Estimated by a model fitted to DFT

When PtAs2 (100) grown on SrSnO3 (010) is calculated with ML-estimated r2SCAN+rVV10, the work of separation is 1.48 J/m².

When LuMg (111) grown on Ti6O (0001) is calculated with ML-estimated r2SCAN+rVV10, the work of separation is 2.99 J/m².

We ran ML-estimated r2SCAN+rVV10 on LaAsTe (101) grown on BaAl2Te4 (100) and found that its work of separation is 0.32 J/m².

We ran ML-estimated r2SCAN+rVV10 on P63/mmc Tc(10-10) on Pnma Ru4Si3(001) and found that its work of separation is 4.35 J/m².